Fe3SnSi [#166] by ML-r²SCAN => shear modulus 63 GPa
Pm-3m CoAl(111) on Cmme Pb2OClF(010) by ML-r2SCAN+rVV10 with HSE06 band edges (remark: this method failed a lab check) => electron barrier 0.72 eV